ML-DFT-r2SCAN gives a neutral O vacancy in CsOsC3O3Cl3 (P21/c) (O-rich) a ΔEf of 4.36 eV.